SrCaBN₂F in Pnma / ML-r2SCAN meta-GGA / valence-band hole effective mass: 1.43 m₀
CaAu₂Bi₂ in P2₁/m, neutral bismuth vacancy, Bi-rich growth conditions / ML-r2SCAN meta-GGA / formation enthalpy: 0.56 eV
Li₂HfGe₂O₇ in P1̄, T/K = 300 / ML-r2SCAN meta-GGA / lattice thermal conductivity κl in the absence of isotopic disorder: 3.9 W/(m·K)
Li₄Si₅O₁₂ in P1̄ / ML-HSE06 hybrid DFT / predicted band gap: 6.84 eV
junction between InGaP (In content 43.75%) and Al₀.₁₈₇₅Ga₀.₈₁₂₅As₀.₈₁₂₅P₀.₁₈₇₅ on a (001) GaAs substrate / ML-HSE06 with spin–orbit coupling (remark: this method failed a lab check) / conduction band discontinuity ΔEc (positive if higher in the second layer): 0.03 eV
As₂Se₂S in Pnma / ML-r2SCAN meta-GGA / predicted band gap: 0.74 eV
P4/mmm MnPt(001) on I4/mmm Ca2ZnN2(001) / ML-r²SCAN+rVV10 with HSE06 band edges (remark: this method failed a lab check) / φBn: 0.67 eV
ZnO(0001̄)–ZrGe₂ interface / ML-r²SCAN with HSE06 band edges (remark: this method failed a lab check) / φBn: 0.38 eV
VAl4 in P1, (-111) surface / ML-r2SCAN meta-GGA / E_vac − EF: 4.21 eV
LaAlO₃ in Pnma / ML-r2SCAN meta-GGA / high-frequency dielectric constant: 4.33
(3 1 0)-oriented Ni₂BeO₃ surface in Cmc2₁ / ML-r2SCAN meta-GGA / E_surf: 1.20 J/m²
(1 1 0)-oriented Ni₂TaSi surface in Pmc2₁ / ML-r2SCAN meta-GGA / F adsorption energy (r2SCAN): -1.95 eV
GaN₂ in P1̄ / ML-r²SCAN and r²SCAN+rVV10 / high-frequency dielectric constant: 4.79
melt-quenched amorphous Ge₂₆Sb₁₈Ga₂₁Te₃₅ / ML-r²SCAN+D3 (remark: a learned potential made the glass) / formation energy: -0.09 eV per atom
MgHfSb2O8 in Immm / ML-r2SCAN meta-GGA / predicted band gap: 2.39 eV
junction between LaGa₀.₂₅Sc₀.₇₅O₃ and AgNbO₃ on a (001) KTaO₃ substrate / an ML model of a dielectric-dependent hybrid with spin–orbit coupling (remark: this method failed a lab check) / valence band discontinuity ΔEv (positive if higher in the first layer): -0.84 eV